{"compound": "hexagonal Hg2VO3(AsO4)", "space_group": "P63/m, hexagonal", "method": "ML-r2SCAN", "estimated lowest direct bandgap [eV]": 2.1}
{"compound": "tetragonal Nd16Y3Cu9O32", "space_group": "I4/mmm, tetragonal", "method": "ML-r2SCAN+U", "remark": "4f levels left out", "estimated lowest direct bandgap [eV]": 1.7}
{"compound": "Bi2SnO5", "space_group": "P2", "method": "ML-r2SCAN+rVV10", "estimated lowest direct bandgap [eV]": 2.8}
{"compound": "rhombohedral TlZn2SbO6", "space_group": "R3, rhombohedral", "method": "ML-r2SCAN", "estimated lowest direct bandgap [eV]": 1.0}
{"compound": "RbNaTcH9", "space_group": "P-62m", "method": "ML-r2SCAN", "estimated lowest direct bandgap [eV]": 5.3}
{"compound": "monoclinic Li2As3PO11", "space_group": "C2, monoclinic", "method": "ML-r2SCAN", "estimated lowest direct bandgap [eV]": 4.3}
{"compound": "triclinic C18H20I2O4S2", "space_group": "P-1, triclinic", "method": "ML-r2SCAN+rVV10", "estimated lowest direct bandgap [eV]": 3.3}
{"compound": "trigonal K2Pb2Ge2O7", "space_group": "P-3m1, trigonal", "method": "ML-r2SCAN", "estimated lowest direct bandgap [eV]": 3.8}
{"compound": "orthorhombic KCaVO4", "space_group": "Pnma, orthorhombic", "method": "ML-HSE06", "estimated lowest direct bandgap [eV]": 5.4}
{"compound": "rhombohedral PbBi2Te2Se2", "space_group": "R-3m, rhombohedral", "method": "ML-r2SCAN+rVV10", "estimated lowest direct bandgap [eV]": 0.6}
{"compound": "monoclinic ordered SrS0.25Se0.75", "space_group": "P2/c, monoclinic", "method": "ML-HSE06", "estimated lowest direct bandgap [eV]": 3.3}
{"compound": "triclinic CrPb5(PO4)6", "space_group": "P1, triclinic", "method": "ML-r2SCAN+U", "estimated lowest direct bandgap [eV]": 0.6}
{"compound": "monoclinic CdNiGe2O6", "space_group": "C2/c, monoclinic", "method": "ML-r2SCAN+U", "estimated lowest direct bandgap [eV]": 2.3}
{"compound": "triclinic TlGa6Si3IrO18", "space_group": "P-1, triclinic", "method": "ML-HSE06", "estimated lowest direct bandgap [eV]": 2.1}
{"compound": "monoclinic CaMn3(PO4)3", "space_group": "P2/c, monoclinic", "method": "ML-r2SCAN+U", "estimated lowest direct bandgap [eV]": 0.8}
{"compound": "Pb3Ga3SbGe2O14", "space_group": "P321", "method": "ML-r2SCAN", "estimated lowest direct bandgap [eV]": 3.2}
{"compound": "orthorhombic CaFeSnO4", "space_group": "Imma, orthorhombic", "method": "ML-HSE06", "estimated lowest direct bandgap [eV]": 1.9}
{"compound": "Nb3O6(AsO4)", "space_group": "P-4m2", "method": "ML-HSE06", "estimated lowest direct bandgap [eV]": 4.0}
{"compound": "tetragonal ordered Sc0.5In0.5N", "space_group": "I41/amd, tetragonal", "method": "ML-r2SCAN", "estimated lowest direct bandgap [eV]": 1.8}
{"compound": "tetragonal Be3In3Te3As2P", "space_group": "I-42m, tetragonal", "method": "ML-HSE06", "estimated lowest direct bandgap [eV]": 1.8}
{"compound": "FeSbO2I", "space_group": "P21/m", "method": "ML-HSE06", "estimated lowest direct bandgap [eV]": 2.7}
{"compound": "orthorhombic CdCaCuO3", "space_group": "Imm2, orthorhombic", "method": "ML-HSE06", "estimated lowest direct bandgap [eV]": 3.0}
{"compound": "Ra6ThO8", "space_group": "Fm-3m", "method": "ML-r2SCAN", "estimated lowest direct bandgap [eV]": 2.6}
{"compound": "Sm2MnZrO6", "space_group": "P21/c", "method": "ML-HSE06", "remark": "4f levels left out", "estimated lowest direct bandgap [eV]": 4.2}
{"compound": "tetragonal MgCdZnN2", "space_group": "I41/acd, tetragonal", "method": "ML-r2SCAN", "estimated lowest direct bandgap [eV]": 0.6}
{"compound": "trigonal Zn12Ni8As4P6O45", "space_group": "P-3m1, trigonal", "method": "ML-r2SCAN+U", "estimated lowest direct bandgap [eV]": 2.8}
{"compound": "CsCdP", "space_group": "I4/mmm", "method": "ML-HSE06", "estimated lowest direct bandgap [eV]": 1.4}
{"compound": "Sr6N2Te3", "space_group": "R-3c", "method": "ML-r2SCAN+rVV10", "estimated lowest direct bandgap [eV]": 2.1}
{"compound": "orthorhombic SrO2Te", "space_group": "Cmcm, orthorhombic", "method": "ML-HSE06", "estimated lowest direct bandgap [eV]": 1.7}
{"compound": "orthorhombic Na3Li2Cu3Ge4O12", "space_group": "Cmcm, orthorhombic", "method": "ML-r2SCAN+U", "estimated lowest direct bandgap [eV]": 2.2}
{"compound": "monoclinic Sb8H20N2O9", "space_group": "C2/c, monoclinic", "method": "ML-HSE06", "estimated lowest direct bandgap [eV]": 3.7}
{"compound": "monoclinic SrW3(As2O7)2", "space_group": "P21/c, monoclinic", "method": "ML-HSE06", "estimated lowest direct bandgap [eV]": 1.5}